Estimated by a model fitted to DFT

Within ML-predicted r2SCAN+rVV10, Pm-3m LuMg(100) on Im-3m Li(110) is found to have an ideal work of separation of 1.43 J m⁻².